Crystal, Symmetry, Theory, Static ε_r
In4Bi2O9, Pbam, ML-HSE06 hybrid DFT, 15
RbCaGeO3F, P-6m2, ML-r2SCAN meta-GGA, 8
Zr4Ca3SrS12, Pm, ML-r2SCAN meta-GGA, 36
Pr2ThTe5, Pnma, ML-r2SCAN meta-GGA, 21